Rough figures, taken from calculations and perturbed at random

compound; system; functional; remark; binding energy (positive if they attract) (F_O(+1) + S_O(+2) → F_O–S_O(+3)) [eV]
monoclinic hafnium(IV) oxide; S–F defect pair (SO–FO); approximate HSE; a level of F_O–S_O may be missing; 0.58